| Compound | Symmetry | Functional | Remark | Result |
|---|---|---|---|---|
| Ba0.5Sr0.5Zr0.25Ti0.75O3/NaSbO3 on SrTiO3(001) | - | an ML model of a dielectric-dependent hybrid with spin–orbit coupling | this method failed a lab check | hole barrier from the first layer into the second 0.91 eV |
| Mg₂CuBaS₄ | R3m | ML-HSE06 hybrid DFT | - | estimated band gap 0.00 eV |